Estimated by a model fitted to DFT

formula & method & remark & work of separation [J/m²] \\
\hline
hexagonal NbN(10$\bar{1}$0)/W(110) (Im$\bar{3}$m) interface & ML-estimated r²SCAN+rVV10 & - & 3.73 \\
I4/mcm Ta5Ge3(110) on Fm-3m Pb(100) & ML-estimated r²SCAN+rVV10 & - & 2.1 \\
Fm-3m Rh(100) on F-43m CuI(100) & ML-estimated r²SCAN+rVV10 & this method failed a lab check: work of separation & 1.95 \\
cubic ScB$_{12}$(111)/cubic NaI(100) interface & ML-estimated r²SCAN+rVV10 & this method failed a lab check: work of separation & 0.38 \\
cubic K$_2$PdCl$_6$(111)/cubic CaF$_2$(111) interface & ML-estimated r²SCAN+rVV10 & - & 0.35 \\
orthorhombic Ba$_3$GeO(010)/tetragonal CaZnF$_4$(001) interface & ML-estimated r²SCAN+rVV10 & - & 1.03 \\
cubic V(110)/hexagonal CdS(10$\bar{1}$0) interface & ML-estimated r²SCAN+rVV10 & this method failed a lab check: work of separation & 2.15 \\
cubic Ta(111)/orthorhombic Fe$_3$C(010) interface & ML-estimated r²SCAN+rVV10 & - & 4.86 \\
hexagonal Cd(10$\bar{1}$0)/6H SiC(0001)B interface & ML-estimated r²SCAN+rVV10 & this method failed a lab check: work of separation & 2.32 \\
tetragonal Sr$_4$As$_2$O(001)/orthorhombic BeSiN$_2$(010) interface & ML-estimated r²SCAN+rVV10 & - & 1.73 \\
trigonal Ge$_2$Sb$_2$Te$_5$(0001)/hexagonal Na$_3$As(0001) interface & ML-estimated r²SCAN+rVV10 & - & 0.48 \\
cubic TiC(100)/orthorhombic FeAl$_3$Si$_2$(100) interface & ML-estimated r²SCAN+rVV10 & - & 2.17 \\
SnSe(010) (Cmcm)/rhombohedral Ga$_2$O$_3$(10$\bar{1}$1) interface & ML-estimated r²SCAN+rVV10 & - & 0.63 \\
tetragonal TaP(001)/tetragonal ZrS(001) interface & ML-estimated r²SCAN+rVV10 & - & 2.84 \\
hexagonal Ti$_2$GaC(0001)/tetragonal CuAlTe$_2$(103) interface & ML-estimated r²SCAN+rVV10 & this method failed a lab check: work of separation & 2.82 \\
cubic SrTl(110)/cubic HfRu(100) interface & ML-estimated r²SCAN+rVV10 & - & 2.66 \\
Sr(111) on BaO-ended BaSnO3(001) (cubic perovskite structure) & ML-estimated r²SCAN+rVV10 & this method failed a lab check: a work of adhesion's change between two substrates & 0.81 \\
cubic LaRh$_2$(111)/cubic PrMg(100) interface & ML-estimated r²SCAN+rVV10 & - & 2.58 \\
Im-3m Nb(110) on P63/mmc MoTe2(0001) & ML-estimated r²SCAN+rVV10 & this method failed a lab check: work of separation & 1.51 \\
film of MgF2(101) on BaNiO3(10-10) & ML-estimated r²SCAN+rVV10 & - & 0.65 \\
cubic NbRh$_3$(110)/hexagonal Mo$_2$GaC(0001) interface & ML-estimated r²SCAN+rVV10 & - & 5.32 \\
tetragonal WB(001)/cubic Nb$_3$Ge(100) interface & ML-estimated r²SCAN+rVV10 & - & 4.48 \\
Pnnm PtGe2(101) on Fm-3m Co(111) & ML-estimated r²SCAN+rVV10 & - & 2.93 \\
Ni(001) coating on OsB$_2$(210) (ruthenium diboride type) & ML-estimated r²SCAN+rVV10 & this method has passed no lab check, and failed one on pairs that react & 3.91 \\